Within ML-r²SCAN+rVV10, the ScTi₃N(110) surface (space group Pmn2₁) is found to have an electron work function of 3.51 eV.
the KₓAg₁₋ₓSbO₃ (x = 0.5)/BaTiO₃ heterojunction, pseudomorphic on KTa₀.₂₅Sb₀.₇₅O₃(001) was studied in an ML model of a dielectric-dependent hybrid+SOC (remark: this method failed a lab check), where its valence band offset (K₀.₅Ag₀.₅SbO₃ relative to BaTiO₃) equals 0.15 eV.
Within ML-r2SCAN, La₂Zn₄Ge₃Si (space group P4̄m2) is found to have an ωp of 4.69 eV.
Within ML-r²SCAN+rVV10, HfTiMnNiSi2 (space group P31m) is found to have a G of 104 GPa.
Within ML-r²SCAN with hybrid band edges, amorphous Al0.9Sc0.1O0.91N0.39 on 4H-SiC (remark: a learned potential made the glass; this method failed a lab check) is found to have a ΔEc (Al₀.₉Sc₀.₁O₀.₉₁N₀.₃₉ minus 4H-SiC) of 0.70 eV.
Within ML-r²SCAN+rVV10, amorphous Sb23As30Te35Se12 (remark: a learned potential made the glass) is found to have an E of 21.2 GPa.
Within ML-r2SCAN, a NiPb/a-HfO₂ gate stack, with 2 interfacial O atoms per nm² (remark: a learned potential made the glass; this method failed a lab check) is found to have an effective work function of 4.58 eV.
amorphous Ge₉P₁₂Se₆₆Sr₁₃ was studied in ML-r²SCAN with HSE06's shift (remark: a learned potential made the glass; this method failed a lab check), where its predicted optical band gap (Tauc) equals 1.84 eV.
Within ML-r²SCAN with HSE06 band edges, RuB2 on AlN(0001) (remark: this method failed a lab check) is found to have an electron barrier height of 2.72 eV.
Within ML-r²SCAN+rVV10, Sc₂SeTe₂ (space group Immm) is found to have a κL (avg., isotopically pure, 300 K, r2SCAN-BTE) of 5.9 W/(m·K).
Antisite phosphorus on the cadmium sublattice in SiCdP₂ chalcopyrite was studied in ML-HSE06 (remark: further charges may be stable), where its (1+/0) thermodynamic transition level above the valence band edge equals 1.09 eV.
Within ML-r2SCAN, a neutral missing germanium atom in TiGe (space group Pnma) (Ge-rich) is found to have a formation enthalpy of 2.13 eV.